Estimates from a network trained on simulations (not simulated directly):

When Cu<sub>2</sub>In<sub>2</sub>O<sub>5</sub> in Pna2<sub>1</sub> is calculated with ML-r²SCAN+U, with HSE06's ε∞, the ε<sub>s</sub> is 11.
We ran ML-r2SCAN meta-GGA on MgO<sub>2</sub> in Pa-3 and found that its ε<sub>s</sub> is 6.5.
We ran ML-r2SCAN meta-GGA on Li3AgTe2 in Ibam and found that its ε<sub>s</sub> is 11.
When C<sub>2</sub>H<sub>6</sub>AuO<sub>2</sub>PS<sub>2</sub> in P-1 is calculated with ML-r²SCAN and r²SCAN+rVV10, the ε<sub>s</sub> is 5.2.